ML estimates for possibly hypothetical materials (not simulated directly)

| Compound | Method | Remark | Result |
|---|---|---|---|
| junction between Cd0.9375Mg0.0625Te and CdTe, strained to CdTe (001) | ML-HSE06 + SOC | this method failed a lab check | E_c(CdTe) - E_c(Cd0.9375Mg0.0625Te) -0.05 eV |
| junction between Al0.4375Ga0.5625As and AlAs0.25Sb0.75, strained to GaAs (001) | ML-HSE06 + SOC | this method failed a lab check | E_c(AlAs0.25Sb0.75) - E_c(Al0.4375Ga0.5625As) -0.37 eV |
| junction between In0.3125Ga0.6875As0.75Sb0.25 and GaAs0.625P0.375, strained to InP (001) | ML-HSE06 + SOC | this method failed a lab check | E_c(GaAs0.625P0.375) - E_c(In0.3125Ga0.6875As0.75Sb0.25) 0.27 eV |
| Al0.1875Ga0.8125As/Al0.125Ga0.875As on Al0.875Ga0.125As(001) | ML-HSE06 + SOC | this method failed a lab check | E_c(Al0.125Ga0.875As) - E_c(Al0.1875Ga0.8125As) -0.05 eV |